Formula  Symmetry  System  Method  Result
SrIr  Cmcm, no. 63  (010) facet  an ML model of the study of adsorption in HSE06 (starting from r²SCAN's structures)  E_ads of CO (HSE06) -1.9 eV
Si4GeIr6W4  P4/mmm  (100) surface  ML-RPBE  ΔE_ads(OH) at the RPBE level -0.7 eV
TiSiN  P4/nmm, no. 129  (001) facet  ML-BEEF-vdW, on RPBE's structures  ΔE_ads of S* (DFT, BEEF-vdW) -0.8 eV
CaNi3In2  Cmmm, no. 65  (110) facet  an ML model of the study of adsorption in HSE06 (starting from r²SCAN's structures)  E_ads of NH (HSE06) -0.4 eV
Ca7Sn3O2  Cmmm, no. 65  (010) facet  ML-RPBE  DFT-RPBE adsorption energy E_ads of H 0.0 eV
ZrNb2Si2  I4/mmm, no. 139  (103) facet  an ML model of the study of adsorption in HSE06 (starting from r²SCAN's structures)  adsorption energy E_ads of H at the HSE06 level -1.0 eV
ZrSb  P6_3/mmc, no. 194  (0001) facet  ML-RPBE  DFT-RPBE adsorption energy E_ads of O -2.8 eV
LiCa4CoF12  P2_12_12, no. 18  (310) facet  an ML model of the study of adsorption in HSE06+D4 (starting from r²SCAN's structures)  adsorption energy ΔE_H calculated with HSE06+D4 -1.4 eV